Machine-learning estimates, not calculations

{"formula": "diamond (C)", "case": "S on C's site next to interstitial Cu", "xc": "ML-HSE06", "binding energy (positive if they attract) (S_C(+2) + Cu_i(+1) → S_C–Cu_i(+3)) [eV]": -2.4}
{"formula": "diamond cubic Si", "case": "silver at a silicon site paired with an extra, interstitial nitrogen atom", "xc": "surrogate HSE06", "binding energy for all-neutral constituents [eV]": 1.45}
{"formula": "rutile GeO2", "sg": "P42/mnm", "case": "Zr on Ge's site next to interstitial Fe", "xc": "ML-predicted HSE06", "charge-neutral pair binding energy [eV]": 0.31}
{"formula": "monoclinic HfO2", "case": "1NN complex of the Si-on-Hf substitution with Re substituting for Hf", "xc": "ML-predicted HSE06", "binding energy evaluated at mid-gap [eV]": 0.33}
{"formula": "zinc-blende ZnS", "sg": "F-43m", "case": "In_Zn-Nb_Zn complex", "xc": "ML-predicted HSE06", "complex binding energy for total charge +2 [eV]": -0.29}
{"formula": "wurtzite GaN", "case": "nearest-neighbor pair of scandium substituting for gallium and bromine on the nitrogen site", "xc": "estimated HSE06", "complex binding energy, Br_N(+2) + Sc_Ga(0) → Br_N–Sc_Ga(+2) [eV]": 0.15}
{"formula": "CuAu-I ordered InGaAs2", "sg": "P-4m2", "case": "Fe replacing a Ga atom next to Sr replacing an In atom, an ordered alloy", "xc": "ML-HSE06", "binding energy (positive if they attract) (between neutral defects) [eV]": 0.19}
{"formula": "diamond-cubic Ge", "sg": "Fd-3m", "case": "Au_Ge substitution paired with Sn on the Ge site", "xc": "estimated HSE06", "binding energy (positive if they attract) (Au_Ge(0) + Sn_Ge(0) → Au_Ge–Sn_Ge(0)) [eV]": 0.18}
{"formula": "zinc-blende GaAs", "case": "As on Ga's site next to Sn on Ga's site", "xc": "ML-estimated HSE06", "binding energy of the pair in charge state +3 [eV]": -0.58}
{"formula": "Hf0.5Zr0.5O2 in hafnia's polar orthorhombic form, with Hf and Zr in alternate (001) planes", "case": "one Li atom in place of a host Hf atom and a single La atom replacing Zr side by side", "xc": "ML-predicted HSE06", "binding energy, neutral complex from neutral partners [eV]": 1.48}
{"formula": "α-Al2O3", "case": "first-neighbour pair formed by one Cu atom in an interstitial position and the Ti_Al substitutional defect", "xc": "surrogate HSE06", "pair binding energy (Ti_Al(0) + Cu_i(+1) → Ti_Al–Cu_i(+1)) [eV]": 0.41}
{"formula": "rutile SnO2", "case": "Mn_Sn-Co_i pair", "xc": "estimated HSE06", "fixed-charge binding energy for Mn_Sn(+1) + Co_i(+2) → Mn_Sn–Co_i(+3) [eV]": -0.01}